{"compound": "germanium–AlAs0.5625P0.4375 heterointerface (substrate: Zn0.8125Mg0.1875Se(110))", "method": "ML-HSE06 + SOC", "remark": "this method failed a lab check", "ΔEc (second layer relative to the first layer) [eV]": -0.02}
{"compound": "Y3TeO7", "space_group": "Cmcm", "system": "at 300 kelvin", "method": "ML-DFT (r2SCAN)", "lattice contribution to thermal conductivity in the isotopically pure limit [W/(m K)]": 2.65}
{"compound": "film of barium hexafluorosilicate (11-20) on rubidium hydride (100)", "method": "ML-r²SCAN+rVV10", "remark": "this method failed a lab check", "work of separation W_sep [J m⁻²]": 0.33}
{"compound": "Ta4C5", "space_group": "I4/m", "method": "ML-DFT-PBEsol", "intrinsic resistivity at 300 K [μΩ cm]": 27.2}
{"compound": "CoSi3P3", "space_group": "P21", "system": "(100) facet", "method": "ML-r²SCAN+rVV10", "γ_surf [J m⁻²]": 1.52}
{"compound": "GaTi4Ge2SbO16", "space_group": "Pmma", "method": "ML-DFT (r2SCAN)", "shear modulus [GPa]": 113}
{"compound": "MoTe4Br", "space_group": "P-1", "method": "ML-r²SCAN+rVV10", "shear modulus [GPa]": 12.9}
{"compound": "AlAgS2", "space_group": "I41/amd", "system": "(101) surface", "method": "ML-r²SCAN+rVV10", "γ_surf [J m⁻²]": 0.43}
{"compound": "Ta8Pt", "space_group": "I4/mmm", "method": "ML-vdW-DF3-opt2", "enthalpy of formation [eV per atom]": -0.18}
{"compound": "RbMn(SO4)2", "space_group": "C2/m", "method": "ML-r²SCAN+U", "enthalpy of formation [eV per atom]": -1.81}
{"compound": "GeSiSe3", "space_group": "P21/c", "system": "(110) facet", "method": "ML-DFT (r2SCAN)", "ionization energy [eV]": 5.63}
{"compound": "Rb2K4Ge3C6", "space_group": "C2/m", "method": "ML-DFT (r2SCAN)", "bulk modulus B0 [GPa]": 30.1}
{"compound": "ScPd2Ga contact on InGaP2(001)", "method": "ML-DFT (r2SCAN)", "specific interfacial energy [J m⁻²]": 0.31}
{"compound": "LaIrPdSn2", "space_group": "P21/m", "method": "ML-DFT (r2SCAN)", "plasma frequency [eV]": 3.99}
{"compound": "a-HfO2–largely disordered ZrCu interface", "method": "ML-DFT (r2SCAN)", "remark": "a learned potential made the glass; this method failed a lab check", "effective work function of the metal on the dielectric [eV]": 3.60}
{"compound": "NH4Eu(SeO4)2", "space_group": "P21/c", "method": "ML-r²SCAN+rVV10", "predicted bandgap [eV]": 0.56}
{"compound": "Ho4InAg3SnIr3", "space_group": "R3m", "method": "ML-DFT (r2SCAN)", "bulk modulus B0 [GPa]": 113}
{"compound": "Zr5F4", "space_group": "P63/mcm", "system": "(10-10) facet", "method": "ML-DFT (r2SCAN)", "γ_surf [J m⁻²]": 1.09}
{"compound": "Ca6TlAg3Rh4Pb6", "space_group": "P21/m", "system": "(001) facet", "method": "ML-RPBE", "RPBE-calculated hydrogen adsorption energy ΔE_H* [eV]": -0.20}
{"compound": "TaLiB4", "space_group": "Cmmm", "system": "(131) facet", "method": "ML-DFT (r2SCAN)", "workfunction [eV]": 4.33}
{"compound": "Nd3FeGaS7", "space_group": "P63", "system": "(12-30) surface", "method": "ML-r²SCAN+rVV10", "remark": "4f levels left out", "ionization energy [eV]": 4.66}
{"compound": "IrGa contact on gallium nitride (10-10)", "method": "ML-r²SCAN with HSE06 band edges", "remark": "this method failed a lab check", "ΦBn [eV]": 1.05}
{"compound": "Fm-3m Al(100) on P-3m1 Pr2O2Se(0001)", "method": "ML-r²SCAN+rVV10 with HSE06 band edges", "remark": "this method failed a lab check; 4f levels left out", "ΦBn [eV]": 0.72}
{"compound": "Pd2Ge contact on germanium(001)", "method": "ML-DFT (r2SCAN)", "specific interfacial energy [J m⁻²]": 0.86}